Surrogate-model predictions

Calculations on a pair made of a substitutional Zn impurity at the Al site and a vanadium interstitial in wurtzite AlN (P63mc) with ML-HSE06 yield a binding energy (positive if they attract) (Fermi level at mid-gap) of 1.55 eV.
Calculations on Re on W's site next to interstitial N in 2H-WSe2 (P63/mmc) with ML-predicted HSE06 yield a binding energy (positive if they attract) (Fermi level at the conduction band's bottom) of 0.5 eV.
Calculations on Sc on Si's site next to interstitial F in α-quartz SiO2 (P3221) with estimated HSE06 yield a binding energy (positive if they attract) (between neutral defects) of 1.67 eV.
Calculations on N on S's site next to P on W's site in 2H-WS2 (P63/mmc) with ML-estimated HSE06 yield a binding energy (positive if they attract) (N_S(-1) + P_W(-1) → N_S–P_W(-2)) of -0.58 eV.
With ML-predicted HSE06, we obtain for the Cl–H complex (Cl_{i}–H_{i}) in diamond cubic Si (Fd-3m) a binding energy (positive if they attract) (between neutral defects) of 2.15 eV.
Calculations on Sc on Zr's site next to interstitial Cl in monoclinic ZrO2 (P21/c) with ML-estimated HSE06 yield a binding energy (positive if they attract) (Sc_Zr(-1) + Cl_i(-1) → Sc_Zr–Cl_i(-2)) of 0.17 eV.
With estimated HSE06, we obtain for the Mg–Si complex (Mg_{Sn}–Si_{Sn}) in rutile SnO2 a binding energy (positive if they attract) (Mg_Sn(-2) + Si_Sn(0) → Mg_Sn–Si_Sn(-2)) of 0.27 eV.
Calculations on the Mg–Ni complex (Mg_{Ga}–Ni_{i}) in zinc-blende GaAs (F-43m) with ML-HSE06 yield a binding energy (positive if they attract) (Mg_Ga(-1) + Ni_i(+2) → Mg_Ga–Ni_i(+1)) of 0.83 eV.
With surrogate HSE06, we obtain for the Al–P complex (Al_{Ge}–P_{O}) in rutile GeO2 a binding energy (positive if they attract) (Al_Ge(-1) + P_O(-1) → Al_Ge–P_O(-2)) of -0.73 eV.
With surrogate HSE06, we obtain for the I–K complex (I_{O}–K_{i}) in m-HfO2 a binding energy (positive if they attract) (I_O(+1) + K_i(+1) → I_O–K_i(+2)) of -0.02 eV.
With ML-predicted HSE06, we obtain for the Mg–F complex (Mg_{Al}–F_{i}) in alpha-Al2O3 (R-3c) a binding energy (positive if they attract) (Fermi level at the valence band's top) of 0.54 eV.
With ML-predicted HSE06, we obtain for the Al–Cl complex (Al_{Sc}–Cl_{i}) in cubic Sc2O3 (Ia-3) a binding energy (positive if they attract) (between neutral defects) of 0.7 eV.
Calculations on Ge on Si's site next to La on Zr's site in ZrSiO4 (I41/amd) with ML-HSE06 yield a binding energy (positive if they attract) (Ge_Si(+1) + La_Zr(0) → Ge_Si–La_Zr(+1)) of 0.09 eV.
Calculations on the La–Zr complex (La_{In}–Zr_{Ga}) in monoclinic Ga1 In1 O4 Zn1 (P2/m) (an ordered alloy) with estimated HSE06 yield a binding energy (positive if they attract) (Fermi level at the conduction band's bottom) of 0.12 eV.
Calculations on the Ba–H complex (Ba_{Si}–H_{i}) in zircon-type HfSiO4 with ML-predicted HSE06 yield a binding energy (positive if they attract) (Ba_Si(0) + H_i(+1) → Ba_Si–H_i(+1)) of 1.28 eV.
With ML-estimated HSE06, we obtain for As on Si's site next to S on Si's site in 4H-SiC (P63mc) a binding energy (positive if they attract) (As_Si(+1) + S_Si(+1) → As_Si–S_Si(+2)) of -0.28 eV.
Calculations on interstitial C next to interstitial F in 2H-MoS2 (P63/mmc) with ML-HSE06 yield a binding energy (positive if they attract) (between neutral defects) of 1.91 eV.
Calculations on the Al–Te complex (Al_{C}–Te_{C}) in diamond (C) with ML-estimated HSE06 yield a binding energy (positive if they attract) (Al_C(-1) + Te_C(+2) → Al_C–Te_C(+1)) of 2.43 eV.
With ML-HSE06, we obtain for the B–Mg complex (B_{Ge}–Mg_{Ge}) in zinc-blende SiGe (an ordered alloy) a binding energy (positive if they attract) (B_Ge(-1) + Mg_Ge(0) + h⁺ → B_Ge–Mg_Ge(0)) of 0.38 eV.
Calculations on the Br–Zn complex (Br_{O}–Zn_{Cu}) in cuprite (Cu2O) with ML-estimated HSE06 yield a binding energy (positive if they attract) (Br_O(-1) + Zn_Cu(+1) → Br_O–Zn_Cu(0)) of 0.96 eV.
With surrogate HSE06, we obtain for the Se–Ti complex (Se_{O}–Ti_{Ga}) in β-Ga2O3 a binding energy (positive if they attract) (Se_O(0) + Ti_Ga(0) → Se_O–Ti_Ga(0)) of -0.11 eV.
Calculations on the Mg–Ni complex (Mg_{Ga}–Ni_{Ga}) in wurtzite GaN with ML-HSE06 yield a binding energy (positive if they attract) (Mg_Ga(-1) + Ni_Ga(-1) → Mg_Ga–Ni_Ga(-2)) of -0.43 eV.
Calculations on the Zr–Be complex (Zr_{In}–Be_{i}) in zinc-blende InP with estimated HSE06 yield a binding energy (positive if they attract) (Zr_In(+1) + Be_i(+2) → Zr_In–Be_i(+3)) of -0.66 eV.
Calculations on the Ta–Cu complex (Ta_{Be}–Cu_{i}) in bromellite (BeO) with ML-HSE06 yield a binding energy (positive if they attract) (Ta_Be(+2) + Cu_i(+1) → Ta_Be–Cu_i(+3)) of -0.88 eV.